Neural-network predictions for materials that may not exist (not first-principles results).

Calculations on the cubic FeCo (110)/cubic ScN (100) interface with ML-r2SCAN+rVV10 yield an interface dipole potential step ΔV of 1.72 eV.

Calculations on the cubic RbHgF3 (100)/cubic GaN (110) interface with ML-r2SCAN+rVV10 yield an interface dipole potential step ΔV of -1.04 eV.